| Crystal | Symmetry | System | Theory | Remark | Result |
|---|---|---|---|---|---|
| C16H16In4O3 | P-1 | - | ML-r²SCAN+rVV10 | - | mh* 5.8 m_e |
| Sc4NiRh2Zn | R-3m | - | ML-r2SCAN | - | estimated E_gap 0.00 eV |
| AlAs1−xPx (x = 0.75)–GaAs1−xPx (x = 0.75) heterointerface grown on GaAs(001) | - | - | ML-HSE06+SOC | this method failed a lab check | valence band offset of AlAs0.25P0.75 with respect to GaAs0.25P0.75 -0.61 eV |
| LaWN3 (lanthanum tungsten nitride) | P21/c | (100) surface plane | ML-r2SCAN | - | E_vac − E_VBM 4.98 eV |
| PbTi3O7(100) on pyrochlore neodymium hafnate (110) | - | - | ML-r²SCAN+rVV10 with HSE06 band edges | 4f levels left out | valence band offset of PbTi3O7 with respect to Nd2Hf2O7 0.89 eV |
| β-In0.5Ga1.5O3/β-Al1.25Ga0.75O3 on β-AlGaO3(−201) | - | - | an ML model of a dielectric-dependent hybrid+SOC | this method failed a lab check | valence band offset of β-In0.5Ga1.5O3 with respect to β-Al1.25Ga0.75O3 0.69 eV |
| SrBaB5O9F·H2O | P1 | - | ML-r2SCAN | without LO-TO splitting | top zone-centre optical mode 3518 cm⁻¹ |
| a-Ge0.49Te0.44Ga0.07 | - | - | ML-HSE06 | a learned potential made the glass | estimated electronic gap not counting tail states 1.32 eV |
| potassium azide (100)/indium oxide (100) junction | - | - | ML-r²SCAN+rVV10 | this method failed a lab check | work of separation W_sep 0.99 J m⁻² |
| titanium nitride (001)–magnesium gallate (001) interface | - | - | ML-r²SCAN+rVV10 with HSE06 band edges | - | n-type Schottky barrier height 0.45 eV |
| Li4Y3SbS8 | R-3m | (10-17) surface plane | ML-r²SCAN+rVV10 | - | surface energy γ 0.59 J m⁻² |
| Cr3OsO6F2 | P21212 | - | ML-r²SCAN+rVV10 | - | mh* 4.9 m_e |